These calculated values have been blurred a little, so none is exact

Q: What does approximate HSE06 give for the Al_{Si}–V_{C} pair in 4H-SiC?
A: The transition level above valence band (0/-1) is 2.71 eV.